Surrogate-model predictions

- B13C2(0001) on a ThTe(110) substrate: surrogate r²SCAN+rVV10 work of separation per unit area 2.8 J m-2
- cubic La(111) on a Ti5Si3(0001) substrate: surrogate r²SCAN+rVV10 work of separation per unit area 2.62 J m-2
- Hf2S(10-12) on a TaAs2(20-1) substrate: surrogate r²SCAN+rVV10 work of separation per unit area 3.55 J m-2
- Ni(111) on TaN(110) (rock salt structure): surrogate r²SCAN+rVV10 (remark: this method has passed no lab check, and failed one on pairs that react) interface separation energy 3.95 J m-2